- Ta3Mn2NbC (space group Fd-3m): ML-r2SCAN, quasi-harmonic to first order αV/3 at 300 K (r2SCAN) 6.2 10⁻⁶/K